## Sr2AlSi2O6N (P-421m), Si and Al on each other's sites, charge: 0
ML-r²SCAN results
E_f (close antisite pair): 0.93 eV

## Ru3Zn2 (Pnma), Ru and Zn on each other's sites, charge: 0
ML-r²SCAN results
E_f (close antisite pair): 0.14 eV

## HgCuGeO4 (Pnma, orthorhombic), paired Hg-on-Cu and Cu-on-Hg antisites, charge: 0
ML-r²SCAN results
E_f (close antisite pair): 1.18 eV

## MoFe3 (P-6m2, hexagonal), paired Mo-on-Fe and Fe-on-Mo antisites, charge: 0
ML-r²SCAN results
E_f (close antisite pair): -0.09 eV